{"compound": "amorphous Si35.39La0.72O47.91N15.97", "method": "ML-hybrid DFT (HSE06)", "remark": "a learned potential made the glass", "estimated energy gap including band tails [eV]": 4.64}
{"compound": "ML WSi2N4/Pt(111)", "method": "ML-r2SCAN+rVV10", "unrelaxed separation energy per unit area [J m-2]": 0.56}
{"compound": "Rh(001) bonded to Al2SiO5(101) (andalusite structure)", "method": "ML-r2SCAN+rVV10 with HSE06 band edges", "φBn [eV]": 3.24}
{"compound": "K4YNpBi2S8", "space_group": "No. 8", "method": "ML-r2SCAN+rVV10", "bulk modulus B [GPa]": 42.5}
{"compound": "La3YIn12", "space_group": "No. 123", "system": "(104) slab", "method": "ML-DFT (r2SCAN)", "work function Φ [eV]": 3.69}
{"compound": "ML PtTe2/1T-TaSe2", "method": "ML-r2SCAN+rVV10 with HSE06 band edges", "remark": "this method failed a lab check", "φBn [eV]": 0.79}
{"compound": "Nb-B-Co glass (20 at.% B and 11 at.% Co, balance Nb)", "method": "ML-DFT (r2SCAN)", "remark": "a learned potential made the glass", "formation energy [eV atom⁻¹]": -0.07}
{"compound": "Sc5In3", "space_group": "No. 12", "system": "migration of the Sc vacancy, path: the easiest", "method": "ML-r2SCAN on a learned potential's paths", "migration energy barrier [eV]": 0.75}